ML estimates for known or invented materials (not calculations):

Na₃V₄BSb₈H₄O₃₂ [Pc, No. 7] by ML-r2SCAN+U → enthalpy of formation -1.86 eV atom⁻¹